Calculated results with some random noise added

ferroelectric orthorhombic hafnia, O monovacancy next to a Sc-on-Hf substitution
functional: approximate HSE
E_bind for Sc(Hf)⁻ + V(O)⁰ -> (Sc(Hf)–V(O))⁻ (energy released on pairing): 0.12 eV

gallium arsenide, In-on-Ga substitution next to a Cu-on-Ga substitution
functional: approximate HSE
E_bind for Cu(Ga)⁻ + In(Ga)⁰ -> (Cu(Ga)–In(Ga))⁻ (energy released on pairing): -0.21 eV

diamond (carbon), monovacancy next to O at a substitutional site
functional: approximate HSE
E_bind for neutral defects (energy released on pairing): 5.09 eV

zinc selenide, N-on-Se substitution next to an In-on-Zn substitution
functional: approximate HSE
E_bind for neutral defects (energy released on pairing): 3.1 eV